## Ni$_2$CuSeS$_2$ (No. 1)
ML-r²SCAN results
mean sound speed: 2.57 km/s

## BeSiSb$_2$ (No. 122)
ML-r²SCAN results
mean sound speed: 3.43 km/s

## NiAuSe$_2$ (No. 166)
ML-r²SCAN results
mean sound speed: 1.86 km/s

## Ta$_{16}$Nb$_4$AlIr$_7$ (No. 123)
ML-r²SCAN results
mean sound speed: 2.83 km/s

## Sr6Ca9U5N20 (P21/m)
ML-r²SCAN results
mean sound speed: 3.47 km/s

## Y$_4$ZrRhZn$_2$ (No. 166)
ML-r²SCAN results
mean sound speed: 2.59 km/s

## Tb$_2$O(SO$_3$)$_2$ (No. 138)
ML-r²SCAN results
mean sound speed: 3.47 km/s

## NaBa$_3$Ir$_2$S$_9$ (No. 9)
ML-r²SCAN results
mean sound speed: 2.25 km/s

## CaAlOsRhAu2 (Pnma)
ML-r²SCAN results
mean sound speed: 2.24 km/s

## Mg$_2$ZnAu$_4$ (No. 139)
ML-r²SCAN results
mean sound speed: 1.67 km/s

## AgCdSI (No. 51)
ML-r2SCAN+rVV10 results
mean sound speed: 1.36 km/s

## Ca$_2$TaNb$_3$O$_{12}$ (No. 47)
ML-r²SCAN results
mean sound speed: 4.27 km/s